Estimated by a model fitted to DFT

wurtzite AlN (P63mc), nickel interstitial beside scandium at an aluminum site
functional: ML-HSE06
remark: shallow levels aren't counted
transition level below conduction band (+1/0): 3.06 eV